Output of a DFT surrogate for materials that may not exist (not simulated directly)

ML-DFT (r2SCAN) gives tetragonal intermetallic Co13Al11 (P4/mmm) an energy gain of the FM state over the most stable alternative spin configuration of -10 meV per magnetic atom.
ML-DFT (r2SCAN) predicts that orthorhombic intermetallic Zr6Mn6Ga3Ni8 (Immm) has an energy gain of the FM state over the most stable alternative spin configuration of -32 meV per magnetic atom.